Task: estimate the ML-r2SCAN and r2SCAN+rVV10 result for AlInCu2Te4 [I-4].
Answer: ionic permittivity 1.83

Task: estimate the ML-r2SCAN+U+rVV10 shifted to the HSE06 gap result for Na2PuTi2AgCl12 [Pnma].
Answer: estimated onset above band gap 0.085 eV

Q: What does ML-r2SCAN give for TiCBe6 [P4/mmm]?
A: The lowest plasma frequency is 3.78 eV.

Task: estimate the ML-r2SCAN result for Sn6NiGa6Zr2Sr3 [Amm2].
Answer: colour CIELAB (L*) 81.3

Q: What does ML-r2SCAN with HSE06 band edges give for the Ni_{Mg} defect in CaMg3C4O12 [R32] (under the most favorable growth conditions for the defect) (remark: further charges may be stable)?
A: The formation energy with Fermi level at valence band top (charge +2) is -1.40 eV.

Q: What does ML-r2SCAN+rVV10 give for YBa2Se3 [P-3m1]?
A: The interband ε2 (1.25 eV) is 1.67.

Task: estimate the ML-r2SCAN+rVV10 shifted to the HSE06 gap result for C10H8Cl4O6Sn [C2/c].
Answer: onset of direct absorption at 1 per μm 4.58 eV

Q: What does ML-r2SCAN give for In3AuAl2Y3 [P-62m]?
A: The elastic constant (C44) is 65.7 GPa.